Estimated by a model fitted to DFT

formula, space group, system, theory, remark, result
α-Al₂O₃, R-3c, Cl_O–Cuᵢ, ML-DFT-HSE06, shallow levels aren't counted, transition level (0/2+) above E_v 6.59 eV
monoclinic ZrO2, P21/c, Ba on Zr's site next to In on Zr's site, ML-DFT-HSE06, shallow levels aren't counted, transition level (3-/-) above E_v 2.05 eV
c-BN, -, O_N–Liᵢ, ML-DFT-HSE06, shallow levels aren't counted, donor level (0/+) above E_v 3.64 eV
GaN, -, Mo_Ga–Clᵢ, estimated DFT-HSE06, shallow levels aren't counted, acceptor level (-/0) above E_v 2.98 eV
4H-SiC, -, N_Si–Sc_Si, ML-estimated DFT-HSE06, shallow levels aren't counted, double acceptor level (2-/-) above E_v 2.95 eV
HfSiO₄, I4₁/amd, Mo_Si–Ti_Si, ML-estimated DFT-HSE06, shallow levels aren't counted, double acceptor level (2-/-) above E_v 5.9 eV
AlN, -, Nb_Al–V_Al, ML-DFT-HSE06, shallow levels aren't counted, donor level (0/+) above E_v 1.57 eV
alpha-quartz GeO₂, -, Hf_Ge–Cᵢ, ML-estimated DFT-HSE06, shallow levels aren't counted, double donor level (+/2+) above E_v 3.06 eV